Estimates for ideal, clean interfaces

| formula | theory | work of separation per unit area [J/m²] |
|---|---|---|
| monoclinic MoO$_{2}$ (010) covered by cubic Pd$_{3}$Sn (111) | ML-predicted r2SCAN+rVV10 | 1.19 |